A fitted model's guesses (not calculations)

Compound; Symmetry; Case; Theory; γ_surf [J m-2]
RbMgBi; Pnma; (001) surface; ML-r2SCAN; 0.3